C4H20FO4P (I4_1/a, tetragonal) by ML-HSE06 => estimated least direct gap with spin-orbit coupling 7.89 eV